Estimates for ideal, clean interfaces

- bcc Mo(100) covered by orthorhombic YGe3(010): surrogate r²SCAN+rVV10 ideal work of separation (W_sep) 4.2 J/m^2
- Fd-3m HfMo2(100) on Pnma LaFeO3(100): surrogate r²SCAN+rVV10 (remark: this method failed a lab check: work of separation) ideal work of separation (W_sep) 2.6 J/m^2
- tetragonal Sr2TiO4(001) covered by tetragonal TaAs(001): surrogate r²SCAN+rVV10 (remark: this method failed a lab check: work of separation) ideal work of separation (W_sep) 1.4 J/m^2
- Zn(0001)/Y-terminated YB2(11−21): surrogate r²SCAN+rVV10 (remark: this method has passed no lab check, and failed one on pairs that react) separation work 1.8 J/m^2
- half-Heusler YNiSb(110) covered by tetragonal MgF2(100): surrogate r²SCAN+rVV10 ideal work of separation (W_sep) 0.6 J/m^2
- cubic LiZn(100) covered by hexagonal Zr(10-11): surrogate r²SCAN+rVV10 ideal work of separation (W_sep) 2.4 J/m^2
- tetragonal ScPO4(100) covered by rhombohedral YI3(0001): surrogate r²SCAN+rVV10 ideal work of separation (W_sep) 0.2 J/m^2
- tetragonal ZnGa2Te4(100) covered by body-centered tetragonal In(101): surrogate r²SCAN+rVV10 (remark: this method failed a lab check: work of separation) ideal work of separation (W_sep) 0.6 J/m^2
- Cmcm TiSi2(010) on P6422 TaSi2(10-11): surrogate r²SCAN+rVV10 ideal work of separation (W_sep) 3.6 J/m^2
- I4/mmm WSi2(101) on Pm-3m Ti3InN(110): surrogate r²SCAN+rVV10 ideal work of separation (W_sep) 4.8 J/m^2
- fcc Au(111) covered by ZrSi2-type HfGe2(001): surrogate r²SCAN+rVV10 ideal work of separation (W_sep) 2.2 J/m^2
- orthorhombic Rb2S5(001) covered by cubic ScPd3(111): surrogate r²SCAN+rVV10 (remark: this method failed a lab check: work of separation) ideal work of separation (W_sep) 1.5 J/m^2
- cubic Mo3Si(111) covered by orthorhombic Zr3AlN(001): surrogate r²SCAN+rVV10 ideal work of separation (W_sep) 4 J/m^2
- tetragonal LaOBr(001) covered by orthorhombic FeSe2(101): surrogate r²SCAN+rVV10 ideal work of separation (W_sep) 0.6 J/m^2
- SiO2(001) (P41212) covered by triclinic HfZrO4(001) [baddeleyite (001)]: surrogate r²SCAN+rVV10 ideal work of separation (W_sep) 3.1 J/m^2
- Cmcm YGe(111) on P63/mmc WSe2(0001): surrogate r²SCAN+rVV10 (remark: this method failed a lab check: work of separation) ideal work of separation (W_sep) 0.5 J/m^2
- Fm-3m PbF2(111) on Fm-3m Rb2SnCl6(111): surrogate r²SCAN+rVV10 ideal work of separation (W_sep) 0.3 J/m^2
- orthorhombic W2C(101) covered by bcc Ta(110): surrogate r²SCAN+rVV10 ideal work of separation (W_sep) 5.1 J/m^2
- hexagonal Sr(10-10) covered by tetragonal Ni2B(110): surrogate r²SCAN+rVV10 ideal work of separation (W_sep) 3.1 J/m^2
- monoclinic Gd3BiO3(001) covered by rock-salt InTe(111): surrogate r²SCAN+rVV10 (remark: this method failed a lab check: work of separation) ideal work of separation (W_sep) 0.7 J/m^2
- cubic KCl(110) covered by fcc Cu(100): surrogate r²SCAN+rVV10 (remark: this method failed a lab check: work of separation) ideal work of separation (W_sep) 0.5 J/m^2
- cubic InP(100) covered by cubic LiZn(110): surrogate r²SCAN+rVV10 (remark: this method failed a lab check: work of separation) ideal work of separation (W_sep) 1.9 J/m^2
- perovskite Ti3AlC(100) covered by tetragonal V5Si3(100): surrogate r²SCAN+rVV10 ideal work of separation (W_sep) 3.9 J/m^2
- Pm-3m K3AuO(100) on P3121 GeO2(10-11): surrogate r²SCAN+rVV10 ideal work of separation (W_sep) 1.1 J/m^2
- trigonal Nd2O2Se(01-11) covered by cubic Si(100): surrogate r²SCAN+rVV10 ideal work of separation (W_sep) 1.3 J/m^2
- cubic NiAl(110) covered by hexagonal WC(11-20): surrogate r²SCAN+rVV10 ideal work of separation (W_sep) 3.7 J/m^2
- P6/mmm NbAu2(11-20) on Cmcm Y3Ge4(001): surrogate r²SCAN+rVV10 ideal work of separation (W_sep) 2.6 J/m^2
- Pnma SrNbO3(010) on I4/mmm Ba2ZrO4(001): surrogate r²SCAN+rVV10 (remark: this method failed a lab check: work of separation) ideal work of separation (W_sep) 2.9 J/m^2
- cubic BaS(100) covered by α-Ga(001): surrogate r²SCAN+rVV10 (remark: this method failed a lab check: work of separation) ideal work of separation (W_sep) 0.6 J/m^2
- bcc Nb(100) covered by orthorhombic Cu3Ge(001): surrogate r²SCAN+rVV10 ideal work of separation (W_sep) 3.6 J/m^2
- Ibam V6Si5(010) on P42/mnm MoO2(101): surrogate r²SCAN+rVV10 ideal work of separation (W_sep) 2.7 J/m^2
- P63/mmc Er(0001) on Pm-3n Nb3Au(111): surrogate r²SCAN+rVV10 ideal work of separation (W_sep) 3.4 J/m^2